Rough figures, taken from calculations and perturbed at random

Calculations on Ba on Hf's site next to N on O's site in monoclinic HfO2 (space group P21/c) with approximate DFT-HSE06 (remark: Ba_Hf–N_O(0) has rearranged away from the named sites; the host may rearrange around Ba_Hf–N_O(0); the host may rearrange around Ba_Hf(0)) yield a binding energy (neutral defects, positive means attraction) of 1.8 eV.

With approximate DFT-HSE06, we obtain for substitutional carbon on the oxygen site adjacent to substitutional gallium on the aluminum site (CO–GaAl) in corundum (aluminum oxide) an acceptor ionization energy (0/-1) of 3.61 eV.

Calculations on substitutional carbon on the oxygen site adjacent to substitutional germanium on the silicon site (CO–GeSi) in α-quartz silicon dioxide with approximate DFT-HSE06 (remark: C_O–Ge_Si(+3) can rearrange into a lower defect; C_O–Ge_Si(+3) has rearranged away from the named sites; C_O–Ge_Si(+3) may not be converged; C_O–Ge_Si can rearrange into a lower defect; the host may rearrange around C_O–Ge_Si(+3)) yield a binding energy ((C(O)-Ge(Si))••• formed from C(O)•• + Ge(Si)× + h⁺, positive means attraction) of 1.97 eV.